{"formula": "tetragonal Cu6TiNbS8", "sg": "P-4m2", "xc": "ML-r²SCAN", "ωp [eV]": 1.5}
{"formula": "monoclinic Sc5AlSnRu7", "sg": "Pm", "xc": "ML-r²SCAN", "ωp [eV]": 4.2}
{"formula": "monoclinic Ba3MgAu", "sg": "C2/m", "xc": "ML-r²SCAN+rVV10", "ωp [eV]": 2.0}
{"formula": "orthorhombic Mg3PdPt2", "sg": "Cmmm", "xc": "ML-r²SCAN", "ωp [eV]": 6.5}
{"formula": "Ca6TiAl3Pd5Au4", "sg": "I-4", "xc": "ML-r²SCAN", "ωp [eV]": 2.6}
{"formula": "monoclinic Hf4CoNiSb2", "sg": "Pm", "xc": "ML-r²SCAN", "ωp [eV]": 2.4}
{"formula": "hexagonal Ba2Zn6Si3", "sg": "P-62m", "xc": "ML-r²SCAN", "ωp [eV]": 2.7}
{"formula": "Li3In3Pd16", "sg": "R-3m", "xc": "ML-r²SCAN", "ωp [eV]": 3.9}
{"formula": "cubic CaGdMgAg", "sg": "F-43m", "xc": "ML-r²SCAN", "ωp [eV]": 3.4}
{"formula": "orthorhombic FeNiCuPd2", "sg": "Pmma", "xc": "ML-r²SCAN", "ωp [eV]": 5.4}
{"formula": "rhombohedral Ta3In3Cu4Au", "sg": "R-3", "xc": "ML-r²SCAN", "ωp [eV]": 2.7}
{"formula": "trigonal Mg6Rh2Ag", "sg": "P-3m1", "xc": "ML-r²SCAN", "ωp [eV]": 5.5}
{"formula": "tetragonal Rh2FeAl", "sg": "I4/mmm", "xc": "ML-r²SCAN", "ωp [eV]": 4.8}
{"formula": "rhombohedral Zr2Mn17", "sg": "R-3m", "xc": "ML-r²SCAN", "ωp [eV]": 1.2}
{"formula": "orthorhombic Rh5Ir", "sg": "Amm2", "xc": "ML-r²SCAN", "ωp [eV]": 7.9}
{"formula": "orthorhombic Ti2FeIr2RuIn2", "sg": "Pmm2", "xc": "ML-r²SCAN", "ωp [eV]": 2.1}
{"formula": "rhombohedral Ge2CS", "sg": "R-3m", "xc": "ML-r²SCAN", "ωp [eV]": 4.1}
{"formula": "orthorhombic Ni2Ga", "sg": "Pnma", "xc": "ML-r²SCAN", "ωp [eV]": 3.9}
{"formula": "trigonal Ni2RhSb6", "sg": "P-31m", "xc": "ML-r²SCAN", "ωp [eV]": 3.4}
{"formula": "tetragonal Sr2CaPd4Zn3", "sg": "P-4m2", "xc": "ML-r²SCAN", "ωp [eV]": 3.9}
{"formula": "monoclinic AgSbSn2S4", "sg": "P2/m", "xc": "ML-r²SCAN+rVV10", "ωp [eV]": 1.8}
{"formula": "tetragonal Zr5Rh4Zn", "sg": "P4/mmm", "xc": "ML-r²SCAN", "ωp [eV]": 4.6}
{"formula": "monoclinic Mg4Pd5Ti2", "sg": "C2/m", "xc": "ML-r²SCAN", "ωp [eV]": 3.1}
{"formula": "monoclinic ScCr2Zn", "sg": "C2", "xc": "ML-r²SCAN", "ωp [eV]": 1.9}
{"formula": "orthorhombic Cs2K7HfSc3", "sg": "Fmm2", "xc": "ML-r²SCAN", "ωp [eV]": 1.7}
{"formula": "tetragonal Mn2VZn4Fe6Cu", "sg": "P4/nmm", "xc": "ML-r²SCAN", "ωp [eV]": 3.8}
{"formula": "tetragonal MoAlSi", "sg": "I4mm", "xc": "ML-r²SCAN, from the Fermi surface", "average plasma frequency ωp [eV]": 3.9}
{"formula": "hexagonal TaSc3RhB", "sg": "P6/mmm", "xc": "ML-r²SCAN", "intraband plasma energy at the r2SCAN level [eV]": 3.2}
{"formula": "hexagonal In2NbO3", "sg": "P6/mmm", "xc": "ML-r²SCAN", "ωp [eV]": 5.0}
{"formula": "VMoC", "sg": "Pna21", "xc": "ML-r²SCAN", "ωp [eV]": 4.0}
{"formula": "tetragonal Zn2Ni4PtIn3", "sg": "P-4m2", "xc": "ML-r²SCAN", "ωp [eV]": 5.4}
{"formula": "tetragonal Pd4Pt4Zn", "sg": "I4/mmm", "xc": "ML-r²SCAN", "ωp [eV]": 5.6}